ML estimates for real and hypothetical materials

With ML-r2SCAN shifted to the HSE06 gap, we obtain for LiMgCl₃ (C2/m, #12) an Abbe number V_d of 51.4.
Calculations on NbV5Mo6 (Immm) with ML-r²SCAN yield a 12 component of the elastic stiffness tensor in Voigt notation of 158 GPa.
With ML-r2SCAN+rVV10 shifted to the HSE06 gap, we obtain for HfP₂S₇ (Fddd, #70) a birefringence Δn at long wavelengths of 0.151.
Calculations on Ni₅Al₂Ge (I4/mmm, #139) with ML-r²SCAN yield a maximum local magnetic moment of 0.209 Bohr magnetons.
Calculations on a film of Sr₄As₂O(001) on hexagonal MoTe₂(0001) with ML-r2SCAN+rVV10 with HSE06 band edges yield a conduction band offset of Sr₄As₂O with respect to MoTe₂ of 1.16 eV.
Calculations on RaB₁₂H₁₂ (C2/c, #15) (T/K = 300) with ML-r²SCAN yield an anharmonic phonon line width in % of frequency (heat-capacity-weighted average) of 2.97.
Calculations on K₃Li₃Mg₄Zn₄F₂₄ (P31m, #157) with ML-r²SCAN yield an ε_2 at 1.25 eV excluding the intraband (Drude) term of 0.527.
Calculations on La₉Bi₅O₅ (P4/n, #85) with ML-r2SCAN+rVV10 yield a V/N of 27.1 Å^3/atom.